amorphous SiO2/HfO2 interface modified by an oxide layer of 75 at.% Tb and 25 at.% Nb on a cation basis by ML-r2SCAN meta-GGA (remark: a learned potential made the glass; this method failed a lab check; the HfO2 is largely crystalline) => ΔVt -0.29 V
largely disordered BeW electrode on Al2O3 by ML-r2SCAN meta-GGA (remark: a learned potential made the glass; this method failed a lab check) => metal gate effective work function 4.1 eV
Mg3 Mn2 O32 V12 (C2/m, No. 12) by ML-r²SCAN+U => estimated energy band gap 0.5 eV
BaRh electrode on SiO2 by ML-r2SCAN meta-GGA (remark: a learned potential made the glass) => unrelaxed interfacial separation energy per unit area 1.8 J m-2
Fm-3m NiSi2(110)/I41/amd Mg2NF(001) by ML-r²SCAN+rVV10 with HSE06 band edges (remark: this method failed a lab check) => n-type SBH 1.9 eV
P6/mmm MgB2(0001)/Fm-3m CaF2(110) by ML-r²SCAN+rVV10 with HSE06 band edges (remark: this method failed a lab check) => n-type SBH 3.4 eV
Be3 Hg1 S4(001) (I-42m, No. 121) by ML-RPBE => H2O adsorption energy using the revised PBE functional of Hammer, Hansen and Nørskov -0.7 eV
MoO(OH) (R3m), O migration by the interstitial mechanism, charge: -2, path: the easiest by ML-r²SCAN+U on a learned potential's paths => diffusion energy barrier 0.7 eV